# Surrogate-model predictions for possibly hypothetical materials (not calculations)

1. Sc3CoC4/InP(001) Schottky junction: ML-r2SCAN γ_int -0.4 J m-2
2. Pd/CdSe(10-10) Schottky junction: ML-r2SCAN γ_int 0.5 J m-2
3. YZn/ZnSe(110) Schottky junction: ML-r2SCAN γ_int -1.4 J m-2
4. MgAu/Si(001) Schottky junction, with interfacial Sr: ML-r2SCAN γ_int 0.7 J m-2
5. SrVO3/H-terminated diamond(110) Schottky junction: ML-r2SCAN γ_int -0.2 J m-2
6. GdSi/ZnO(0001) Schottky junction: ML-r2SCAN γ_int -4.2 J m-2
7. Zr2Cu/diamond(110) Schottky junction: ML-r2SCAN γ_int 2.7 J m-2
8. LaSn3/O-terminated diamond(110) Schottky junction: ML-r2SCAN γ_int -1.2 J m-2
9. TiRh3 on InAs(001): ML-r2SCAN γ_int 0.6 J m-2
10. Hf5Sn3/AlP(110) Schottky junction: ML-r2SCAN γ_int 0.4 J m-2
11. W2B/BeTe(001) Schottky junction: ML-r2SCAN γ_int 2.3 J m-2
12. CaBi2/ZnTe(001) Schottky junction: ML-r2SCAN γ_int -0.6 J m-2
13. RhPb2/GaP(110) Schottky junction: ML-r2SCAN γ_int 0.7 J m-2
14. La3Sn7/CdS(000-1) Schottky junction: ML-r2SCAN γ_int -1.0 J m-2
15. Eu/3C-SiC(110) Schottky junction: ML-r2SCAN γ_int 1.2 J m-2
16. LaGa2/GaN(10-10) Schottky junction: ML-r2SCAN γ_int 1.0 J m-2